# A fitted model's guesses (not calculations)

With ML-r2SCAN+rVV10, we obtain for ordered Sr0.5Ca0.5Se (P4/mmm, no. 123) a hole mass of 0.74 m_e.
Calculations on Sn3CuNa (I4mm, no. 107) with ML-DFT (r2SCAN) yield a shear modulus of 13.7 GPa.
Calculations on a ruthenium substitutional on tin in SnTiO4 (I41md, no. 109) (defect formation energy minimized over growth conditions) with ML-r2SCAN with HSE06 band edges (remark: further charges may be stable) yield a formation energy with Fermi level in mid gap of 0.02 eV.
Calculations on one cesium and one germanium atom with their lattice sites swapped in YCsGe2Cl8 (Pnnm, no. 58) (charge: 0) with ML-r2SCAN+rVV10 yield an energy to exchange two nearby atoms of 1.13 eV.
Calculations on Hg0.25Zn0.75S0.1875Se0.8125/Al0.25In0.75P on GaAs(001) with ML-HSE06 + spin-orbit coupling (remark: this method failed a lab check) yield a hole barrier from the first layer into the second of -0.14 eV.
Calculations on As32Ni10Se58 glass with ML-r2SCAN+rVV10 (remark: a learned potential made the glass) yield a formation energy of -0.10 eV/atom.
With ML-r2SCAN+rVV10, we obtain for Ti(0001) on MgCO3(10−14) (calcite structure) (remark: this method failed a lab check) a work of separation of 1.51 J/m².
With ML-DFT (r2SCAN), we obtain for crystalline HfTiC2 on a-Al2O3, with 7 interfacial O atoms per nm² (remark: a learned potential made the glass) a unrelaxed work of separation of 1.95 J/m².